# Surrogate-model predictions for real and hypothetical materials (not first-principles results)

formula & symmetry & system & theory & remark & result \\
\hline
KBaSbO4 & Pnma & - & ML-HSE06 & - & estimated energy band gap 4.67 eV \\
Mn5Cr4In3O21 & P-1, triclinic & - & ML-r2SCAN+U+rVV10 & - & shear modulus μ 82 GPa \\
C3H7BaN3O3S3 & P21/c & - & ML-r2SCAN+rVV10 & - & estimated energy band gap 3.22 eV \\
AlPdRhO5 & P-4b2, tetragonal & migration of the oxygen vacancy, path: the easiest & ML-r2SCAN on a learned potential's paths & - & activation energy for migration 1.54 eV \\
BiNb in contact with a-Al2O3, with 4.5 O/nm² at the interface & - & - & ML-r2SCAN & a learned potential made the glass & work of separation W_sep without relaxation 1.58 J m-2 \\
palmierite-type Sr3V2O8 (0001)/hexagonal YCuO2 (11-20) & - & - & ML-r2SCAN+rVV10 with HSE06 band edges & - & valence band offset (film relative to the substrate) -2.30 eV \\
LiSnPS & Pca21 & - & ML-r2SCAN & - & shear modulus μ 19.4 GPa \\
C11H11BrS3Si & P-1, triclinic & - & ML-r2SCAN+rVV10 & - & estimated energy band gap 2.85 eV \\
Zn2TeSe & R3m, rhombohedral & bromine-for-selenium substitution (Br_Se) & an ML model of the study of a defect (r2SCAN+rVV10, against HSE06's band edges, with one trapped carrier's self-interaction removed) & further charges may be stable & ΔEf of the defect at midgap under optimal growth conditions for its formation 0.45 eV \\
Sc3Ca in contact with a-ZrO2 & - & - & ML-r2SCAN & a learned potential made the glass & work of separation W_sep without relaxation 4.49 J m-2 \\
Hf4Zr6Ge5O25 & P-42m & - & ML-HSE06 & - & estimated energy band gap 3.19 eV \\
Pd2Ga on Si(001) & - & - & ML-r2SCAN with HSE06 band edges & this method failed a lab check & n-type SBH 0.61 eV \\
InSbSe glass (atomic ratio In:Sb:Se = 15:27:58) & - & - & ML-r2SCAN & a learned potential made the glass & total dielectric constant (electronic + ionic) 28.1 \\
Be3V2O7 & Cmc2_1, orthorhombic & - & ML-r2SCAN+U & - & hole eff. mass 7.2 m_e \\
In0.3125Al0.6875As0.875Sb0.125/In0.625Al0.375As0.625P0.375 heterojunction (substrate: InP(110)) & - & - & ML-HSE06 + spin-orbit coupling & this method failed a lab check & conduction band offset (second layer relative to the first layer) -0.25 eV \\
Si–Mg–Y–O–N glass (31.7 at.% Si, 5.9 at.% Mg, 2 at.% Y, 36.9 at.% O and 23.6 at.% N) & - & - & ML-HSE06 & a learned potential made the glass & estimated energy gap including band tails 4.43 eV \\
AsTe glass (atomic ratio As:Te = 76:24) & - & - & ML-r2SCAN with HSE06's shift & a learned potential made the glass; this method failed a lab check & estimated Eg (Tauc) 0.69 eV \\
La3AlTiTe7 & P2_1, monoclinic & (10-2) facet & ML-r2SCAN+rVV10 & - & ionization potential (IP) 4.26 eV \\
stack of two AlO(OH) monolayers & - & - & ML-r2SCAN+rVV10 & this method failed a lab check & ideal work of separation 0.931 J m-2 \\
NbH2/Si (110) interface & - & - & ML-r2SCAN & - & energy per unit interface area 0.92 J m-2 \\
TiCuSi & P4/nmm, tetragonal & - & ML-r2SCAN & - & shear modulus μ 89 GPa \\
Ag2GaSbS4 & Pmn2_1, orthorhombic & at 300 K & ML-r2SCAN & - & lattice thermal conductivity without isotope scattering 0.82 W/mK \\
Y3InO6 & Ia-3, cubic & (111) facet, from the bulk band edges & ML-HSE06 & - & ionization potential (IP) 6.92 eV \\
anhydrous carnotite (KUVO6) & - & - & ML-r2SCAN & - & effective mass of electrons 19.9 m_e \\